Crystal; Symmetry; System; Functional; Remark; Charge-state +1 formation energy (EF at the VB maximum) [eV]
In3Ag4Mo6RhW2O32; No. 8; In monovacancy, at the chemical potential limit most favorable to the defect; ML-r2SCAN with HSE06 band edges; further charges may be stable; 2.96
Ba2SrAs4; No. 43; S replacing As, at the chemical potential limit most favorable to the defect; ML-r2SCAN+rVV10 with HSE06 band edges; further charges may be stable; 0.66
ZrGeO4; No. 88; Zr-on-Ge antisite, at the chemical potential limit most favorable to the defect; ML-r2SCAN with HSE06 band edges; further charges may be stable; -0.31
Bi2GeSe5; No. 62; native Se interstitial, at the chemical potential limit most favorable to the defect; ML-r2SCAN with HSE06 band edges; further charges may be stable; 0.75
ZnB12C2; No. 74; H interstitial defect, at the chemical potential limit most favorable to the defect; ML-r2SCAN with HSE06 band edges; further charges may be stable; 0.26
Sr3Ga3SbSi2O14; No. 150; P replacing Si, at the chemical potential limit most favorable to the defect; ML-r2SCAN with HSE06 band edges; further charges may be stable; -3.29
La2ZnS4; No. 62; La-on-Zn antisite, at the chemical potential limit most favorable to the defect; ML-r2SCAN with HSE06 band edges; further charges may be stable; -0.68
BP; No. 160; N replacing P, at the chemical potential limit most favorable to the defect; ML-r2SCAN with HSE06 band edges; further charges may be stable; 3.45
Ag23InBAs7S32; No. 1; Al replacing In, at the chemical potential limit most favorable to the defect; ML-r2SCAN with HSE06 band edges; further charges may be stable; 0.16
Ba2Sc2(B2O5)(BO3)2; No. 15; H interstitial defect, at the chemical potential limit most favorable to the defect; ML-r2SCAN with HSE06 band edges; further charges may be stable; -1.59
ZnMgGaTe3; No. 8; Ga monovacancy, at the chemical potential limit most favorable to the defect; ML-r2SCAN+rVV10 with HSE06 band edges; further charges may be stable; 1.57
Al2AsP; No. 160; H interstitial defect, at the chemical potential limit most favorable to the defect; ML-r2SCAN+rVV10 with HSE06 band edges; further charges may be stable; 0.99
K3LiPu2O6; No. 12; N replacing O, at the chemical potential limit most favorable to the defect; ML-r2SCAN with HSE06 band edges; further charges may be stable; 1.55
Mg2CdOS2; No. 36; Mg monovacancy, at the chemical potential limit most favorable to the defect; ML-r2SCAN with HSE06 band edges; further charges may be stable; 2.27
Sb2Te2Se; No. 166; H interstitial defect, at the chemical potential limit most favorable to the defect; ML-r2SCAN+rVV10 with HSE06 band edges; further charges may be stable; 1.59
CaZn3O4; Cm; N on O's site, in the growth that favours it most; ML-r2SCAN with HSE06 band edges; further charges may be stable; 1.52
Mg2Zn3SeS4; No. 119; Y replacing Zn, at the chemical potential limit most favorable to the defect; ML-r2SCAN with HSE06 band edges; further charges may be stable; -0.87
LaF3; No. 176; S replacing F, at the chemical potential limit most favorable to the defect; ML-r2SCAN with HSE06 band edges; further charges may be stable; -1.45
AgZn2AlSe4; I-42m; Al on Zn's site, in the growth that favours it most; ML-r2SCAN with HSE06 band edges; further charges may be stable; -0.84
Mg2BrCl3; No. 166; In replacing Mg, at the chemical potential limit most favorable to the defect; ML-r2SCAN+rVV10 with HSE06 band edges; further charges may be stable; -2.46
MgPbO3; No. 161; H interstitial defect, at the chemical potential limit most favorable to the defect; ML-r2SCAN with HSE06 band edges; further charges may be stable; -1.44
MgBeTe2; No. 31; F replacing Te, at the chemical potential limit most favorable to the defect; ML-r2SCAN+rVV10 with HSE06 band edges; further charges may be stable; 0.62
ZnSiAsP; No. 24; Al replacing Zn, at the chemical potential limit most favorable to the defect; ML-r2SCAN with HSE06 band edges; further charges may be stable; -0.56
Cu2Sc2Te3S; No. 5; Si replacing Sc, at the chemical potential limit most favorable to the defect; ML-r2SCAN+rVV10 with HSE06 band edges; further charges may be stable; 0.80